These calculated values have been blurred a little, so none is exact.

In this work, the E_rel (substitutional, Si atomic layer 3, main interface site = 0) for substitutional B on Ge or Si sites at the Ge/Si(111) interface (1.95×10¹⁴/cm²) at the approximate DFT (r2SCAN) level is 0.33 eV.
Using approximate hybrid DFT (HSE06), we find that the binding energy (neutral defects, positive = bound) for S on N's site next to a vacancy of B in BN (F-43m) (remark: S_N–v_B(0) has rearranged away from the named sites) is 7.4 eV.
Note that the approximate hybrid DFT (HSE06) maximum saddle-point energy of jumps in which the solute moves for Ge migration by the vacancy mechanism in BAs (F-43m, zinc-blende, on B's site, paired with a vacancy of B, charge -2) is about 2.06 eV.
The energy change on segregation from the bulk obtained with approximate r2SCAN (VASP, relaxed) for Sb_Si at the a-Ni₀.₅₀Si₀.₅₀/Si contact (sample 4, plane 1, site 4, neighbours: 2 Ni, 2 Si) is -1.0 eV.
In approximate hybrid DFT (HSE06), the binding energy (Fermi energy at the conduction band edge, positive = bound) associated with the F_O–Al_Ga pair in ZnGaInO₄ (P2/m, #10, chemically ordered alloy) is about 0.0 eV.
We report the approximate DFT (r2SCAN) lowest calculated energy vs. the NN pair (charge +4, separation 4.4 Å) for vanadium replacing silicon adjacent to fluorine replacing carbon in 4H-SiC (P6₃mc, #186) (remark: F_C–vanadium_Si(+4) may not be converged) as 0.58 eV.
For the conduction band offset ΔEc (positive if lower in the first layer) of a β-Ga₂O₃/β-Al₀.₅In₀.₂₅Ga₁.₂₅O₃ heterostructure, (2̄01) orientation, at the in-plane lattice constant of β-Al₀.₅In₀.₂₅Ga₁.₂₅O₃, approximate dielectric-dependent hybrid+SOC yields 0.2 eV.
Note on the S_O–Al_Hf pair in monoclinic HfO₂ (P2₁/c, #14) (remark: a level of Al_Hf–S_O may be missing): binding energy (neutral defects, positive = bound) with approximate hybrid DFT (HSE06) is 2.42 eV.
As for the Nᵢ–Ga_Al pair in AlN, the ε(−1/0) − Ev with approximate PBE0 comes out at about 3.4 eV.
The approximate hybrid DFT (HSE06) prediction for the metastable ε(−1/0) − Ev of the Hᵢ–V_Al pair in rhombohedral AlLaO₃ (R3̄c, #167) (remark: the host may rearrange around v_Al–H_i(0)) is 0.33 eV.
If approximate HSE06+SOC is used for a SiSn (Sn content 6.25%)/SiGe (Ge content 59.375%) heterostructure, (001) orientation, at the in-plane lattice constant of Si₀.₅Ge₀.₅, the resulting valence band offset ΔEv (positive if lower in the second layer) is about -0.08 eV.
In this work, the partitioning energy (bulk AlN minus bulk GaN) for P replacing N at the interface between AlN and the GaN(0001) substrate (2.85×10¹⁴/cm²) at the approximate hybrid DFT (HSE06) level is 1.41 eV.
For the EF − Ev at the interface of Y₂C (0001)/CdTe (110) (remark: this method failed a lab check: a barrier's change between two metals on one substrate), approximate r2SCAN+rVV10 with HSE06 band edges yields about 1.28 eV.
Estimated binding energy (neutral defects, positive = bound) for the V_P–C_P pair in InP (approximate hybrid DFT (HSE06)): about 1.88 eV.
The approximate r2SCAN+rVV10 with HSE06 band edges value of the conduction band offset ΔEc (positive if lower in the bottom layer) for a WSSe/MoSe₂ van der Waals heterostructure is 0.6 eV.
This section concerns the N_O–Ge_In pair in c-In₂O₃, whose ε(0/+3) − Ev in approximate DFT (r2SCAN) is 0.53 eV.
When the Sc_Ga–P_N pair in GaN is treated with approximate DFT (r2SCAN), the lowest calculated energy vs. the NN pair (charge 0, separation 3.23 Å) is -0.60 eV.
